Estimates, from a fitted model

# ML-estimated fundamental gap [eV]; ML-estimated static permittivity; ML-estimated polycrystalline bulk modulus [GPa]; ML-estimated ΔH_f [eV/atom]; ML-estimated mean atomic volume [Å^3]
Al0.05Cd0.95Sb0.04O0.96: 2.53 18.7 133 -1.40 13.9
CeGa4P12: 0.93 17.6 70 -0.48 19.1
Zn0.94Hg0.06O: 2.75 9.4 138 -1.71 12.3
AlGeS: 1.70 10.3 33.8 -0.81 22
Bi12BrH12K3: 1.14 17.6 21.4 -0.09 23
GeLaLiS4: 3.18 12.7 42.2 -1.48 22
ScSe3Tl3: 1.05 34.9 26.4 -0.89 28
Ta2Cu3Te11As: 0.41 16.6 28.9 -0.25 28